Cd2CoTeO6 in P21/c (temperature: 300) was studied in ML-r2SCAN, where its isotopically pure average lattice thermal conductivity at 300 K (r2SCAN, BTE) equals 3.4 W m⁻¹ K⁻¹.
Within ML-r2SCAN+rVV10, rhombohedral ScYTl2Te4 in R-3m, No. 166 (T/K = 300) is found to have a lattice contribution to thermal conductivity in the isotopically pure limit of 1.05 W m⁻¹ K⁻¹.
Within ML-r2SCAN, Ca6N3AtBr2 in P2 is found to have an isotopically pure average lattice thermal conductivity at 300 K (r2SCAN, BTE) of 2.61 W m⁻¹ K⁻¹.
Within ML-r2SCAN, hexagonal ZnCaOS in P6_3mc, No. 186 (T/K = 300) is found to have a lattice contribution to thermal conductivity in the isotopically pure limit of 7.0 W m⁻¹ K⁻¹.
rhombohedral NaPO3 in R3c, No. 161 was studied in ML-r2SCAN, where its isotopically pure average lattice thermal conductivity at 300 K (r2SCAN, BTE) equals 1.81 W m⁻¹ K⁻¹.
K2Ag2BiF10 in P-4m2 (at 300 K) was studied in ML-r2SCAN, where its lattice contribution to thermal conductivity in the isotopically pure limit equals 0.81 W m⁻¹ K⁻¹.
Within ML-r2SCAN+rVV10, InAl2Sb3 in P-4m2 (at 300 K) is found to have a lattice contribution to thermal conductivity in the isotopically pure limit of 16.6 W m⁻¹ K⁻¹.
Within ML-r2SCAN, monoclinic ordered GdIn0.5Al0.5O3 in P2_1/c, No. 14 (temperature: 300) is found to have an isotopically pure average lattice thermal conductivity at 300 K (r2SCAN, BTE) of 5.1 W m⁻¹ K⁻¹.
monoclinic NbSr2N3 in C2/c, No. 15 (T/K = 300) was studied in ML-r2SCAN, where its lattice contribution to thermal conductivity in the isotopically pure limit equals 2.27 W m⁻¹ K⁻¹.
Within ML-r2SCAN, Ca8SbAs7 in F-43m (at 300 K) is found to have a lattice contribution to thermal conductivity in the isotopically pure limit of 2.05 W m⁻¹ K⁻¹.
spinel Y2MgTe4 (T/K = 300) was studied in ML-r2SCAN+rVV10, where its lattice contribution to thermal conductivity in the isotopically pure limit equals 3.7 W m⁻¹ K⁻¹.
ZrMo8O26 in P-1 was studied in ML-r2SCAN, where its isotopically pure average lattice thermal conductivity at 300 K (r2SCAN, BTE) equals 3.3 W m⁻¹ K⁻¹.
rhombohedral HfH2Te in R3m, No. 160 (T/K = 300) was studied in ML-r2SCAN, where its lattice contribution to thermal conductivity in the isotopically pure limit equals 20.5 W m⁻¹ K⁻¹.
Within ML-r2SCAN, BaAs2O6 in R3m (at 300 K) is found to have a lattice contribution to thermal conductivity in the isotopically pure limit of 4.8 W m⁻¹ K⁻¹.
Within ML-r2SCAN+rVV10, orthorhombic SnZnAsP in I2_12_12_1, No. 24 is found to have an isotopically pure average lattice thermal conductivity at 300 K (r2SCAN, BTE) of 24.8 W m⁻¹ K⁻¹.
rhombohedral Li6RbSbO6 in R-3m, No. 166 was studied in ML-r2SCAN, where its isotopically pure average lattice thermal conductivity at 300 K (r2SCAN, BTE) equals 9.2 W m⁻¹ K⁻¹.